Machine-learning estimates for materials that may not exist

formula  space group  method  separation between the lowest conduction band and the next one of the same spin [eV]
Ni2LaSbO6  P21/c  ML-r2SCAN+U  0.05
CaCr(PO4)2  C2/m  ML-r2SCAN+U  2.77
Li6Ti2V3AsO12  P-1  ML-r2SCAN+U  0.07
NiGeO3  R-3  ML-r2SCAN+U  0.71
Na3MnNp2Te6  C2/m  ML-r2SCAN+rVV10  0.01
Ga3VO7  C2  ML-r2SCAN meta-GGA  0.04
Na2AlIn7Fe3Te16  I-42m  ML-r2SCAN+rVV10  0.11
Hf2Ga2Ni2WO11  P-1  ML-r2SCAN+U  0.10
BaGd2PdO5  P4/mbm  ML-r2SCAN meta-GGA  0.01
Cs2OsCl6  I4/mmm  ML-r2SCAN+U+rVV10  0.00
Tl2MoBr6  I4/mmm  ML-r2SCAN+U+rVV10  1.41
Li3GdV2O6  P-1  ML-r2SCAN+U  0.17
LaVPuO6  P42nm  ML-r2SCAN+U  0.01
SrFe11Cl32  P-1  ML-r2SCAN+U+rVV10  0.03
KLuNiO3  Cmcm  ML-r2SCAN+U  0.03
ZnCrP2O7  P21/c  ML-r2SCAN+U  0.02